Estimated by a model fitted to DFT

* Pnma Pt2Ge3(100) on P-3m1 Ta2C(0001): surrogate r²SCAN+rVV10 ideal work of separation (W_sep) 4 J m-2